Rb2AlAgGe6O15 (C2/c) / ML-DFT-r2SCAN / incompressibility 54 GPa
Sc$_2$CaAl$_3$ (P6$_3$/mmc, no. 194) / ML-DFT-r2SCAN / incompressibility 67 GPa
YSiBi$_2$BrN$_2$O$_{11}$ (P4/mmm, no. 123) / ML-r²SCAN+rVV10 / incompressibility 82 GPa
MnAlFe$_8$C$_4$ (P4/mbm, no. 127) / ML-DFT-r2SCAN / incompressibility 192 GPa
Sc$_6$Zn$_6$In$_3$Ir (Imma, no. 74) / ML-DFT-r2SCAN / incompressibility 88 GPa
Rb$_3$PaInI$_8$Br$_2$ (P$\bar{1}$, no. 2) / ML-r²SCAN+rVV10 / incompressibility 11.8 GPa
Y$_2$SrCaGe$_2$O (P1, no. 1) / ML-r²SCAN+rVV10 / incompressibility 63 GPa
Ba3Mg5In4Ag9Pt6 (P4mm) / ML-DFT-r2SCAN / incompressibility 71 GPa